Output of a DFT surrogate (not first-principles results).

Calculations on Sc6Ir5Ga (No. 71) with ML-r2SCAN yield a formation energy of -1.03 eV/atom.
With ML-r2SCAN, we obtain for V3TeMo9S3 (No. 99) a formation energy of -0.36 eV/atom.
Calculations on SrSnF4 (No. 129) with ML-r2SCAN yield a formation energy of -3.33 eV/atom.
With ML-r2SCAN, we obtain for Mg4IrAu (No. 123) a formation energy of -0.41 eV/atom.
Calculations on K6Li4Nb3B6H43 (No. 15) with ML-r2SCAN yield a formation energy of -0.32 eV/atom.
With ML-r2SCAN, we obtain for Sr3Ge2Ga2 (No. 157) a formation energy of -0.65 eV/atom.
Calculations on CaPbZr2O6 (No. 26) with ML-HSE06 yield a formation energy of -2.98 eV/atom.
Calculations on Bi2Mg5NiO9 (No. 39) with ML-r2SCAN yield a formation energy of -2.24 eV/atom.
With ML-r2SCAN+rVV10, we obtain for AlSn2Bi (No. 31) a formation energy of 0.06 eV/atom.
With ML-r2SCAN, we obtain for Au8BrCl7O8 (P21) a formation energy of -0.29 eV/atom.
Calculations on Te4O (No. 166) with ML-r2SCAN yield a formation energy of -0.10 eV/atom.
Calculations on Ca2MnSb4 (No. 1) with ML-r2SCAN yield a formation energy of -0.65 eV/atom.